Wherever a method is named below, the value is a machine-learned estimate of what it would give, not a calculation or measurement. Some random noise has been added.

The table lists the ML-estimated DFT-HSE06 association energy (isolated defects minus complex) for neutral pair from neutral constituents for a pair made of germanium substituting for gallium and selenium substituting for arsenic in zinc-blende gallium arsenide (F-43m) as 0.2 eV.
The table lists the ML-estimated DFT-HSE06 pairing energy for neutral pair from neutral constituents (energy cost of separating the pair) for the Fe_Zr–Na_Zr complex in tetragonal zirconium silicate (#141) as about 1.29 eV.
[ML-estimated DFT-r2SCAN] The relaxed separation work for rhenium (0001) deposited over 1.2e15 atoms/cm² of boron on silicon nitride (0001) (β-silicon nitride type) (remark: not checked against measurements) is about 3.3 J/m^2.
Result for Va_Zn–Mn_i in zinc blende ZnTe, ML-estimated DFT-HSE06 level, binding energy of the complex for neutral pair from neutral constituents (energy released on pairing): 3.6 eV.
Density functional theory with ML-estimated DFT-HSE06 puts the trapping energy (energy released when the neutral cluster binds one more neutral interstitial) for the defect in germanium made by adding an extra aluminum atom between lattice sites to the Ga3V cluster at 4.67 eV.
Our ML-estimated DFT-r2SCAN estimate of the interfacial work of separation (both surfaces relaxed, impurity retained by the one that binds it more strongly) for thallium (0001) bonded to molybdenum disilicide-type molybdenum disilicide (001) with a sheet density of 1.3e15 fluorine atoms per cm² in between (remark: not checked against measurements) is 0.0 J/m^2.
As for an interface holding an amount of sulfur equivalent to 0.55 ML between molybdenum (110) and silica (0001) (quartz type) (remark: this method failed a lab check: a work of adhesion's change between two substrates), the interfacial work of separation with ML-estimated r2SCAN+rVV10 comes out at 0.23 J/m^2.
The ML-estimated DFT-HSE06 result for the Eb (neutral defects, isolated defects minus complex) of the V_{As}–Fe_{Ga} center in CuAu-I ordered As2GaIn (P-4m2, no. 115, ordered mixed crystal) is 0.1 eV.
This section concerns a Bi_O-Mn_i pair in θ-alumina (#12), whose binding energy (positive if they attract) (between neutral defects) in ML-estimated DFT-HSE06 is 3.5 eV.
The predicted relaxed separation energy per unit area for the interface between Al3Sc (111) and titanium disilicide (111) (C54 type) containing 8.9e14 atoms/cm² of chlorine (remark: this method has passed no lab check, and failed one on pairs that react), using ML-estimated r2SCAN+rVV10, is about 0.4 J/m^2.
We report the ML-estimated DFT-HSE06 E$_{bind}$ for neutral pair from neutral constituents (positive means attraction) for an interstitial Na atom next to an interstitial Mn atom (Na$_\text{i}$–Mn$_\text{i}$) in Si (elemental silicon) as 1.07 eV.
The ML-estimated r2SCAN+rVV10 value of the relaxed work of separation (cost per unit area of detaching the film, with the impurity on the more favourable face) for Sr-terminated cubic perovskite-type SrVO3 (001) covered first with 1.3e15 atoms/cm² of boron and then with tungsten (110) (remark: this method has passed no lab check, and failed one on pairs that react) is 1.60 J/m^2.
The interstitial trapping energy (energy before capture minus energy after, neutral charge states throughout) that ML-estimated DFT-HSE06 assigns to chromium at an interstitial site bound to a dopant-vacancy complex of composition Al4V in diamond-cubic germanium is 2.40 eV.
Note that the ML-estimated DFT-r2SCAN relaxed separation work (lower of the values for leaving the impurity on the film or on the substrate) for niobium (110) in contact with niobium monoxide-type niobium monoxide (110) across an interface containing oxygen at an areal density of 5.0 nm^-2 (remark: not checked against measurements) is 2.76 J/m^2.
For one vanadium atom in an interstitial position at the silicon (111) face beneath a layer of pentatungsten trisilicide (remark: an idealized interface), the bulk-to-interface transfer energy (dopant energy at the best interface site minus that in the semiconductor) at the ML-estimated DFT-r2SCAN level of theory is about -2.8 eV.
Entry for B-terminated aluminium diboride-type tantalum diboride (0001) coated with beryllium (0001), with 3.5 hydrogen atoms per square nanometre at the boundary (remark: this method has passed no lab check, and failed one on pairs that react): ML-estimated r2SCAN+rVV10 relaxed separation energy per unit area = about 1.7 J/m^2.
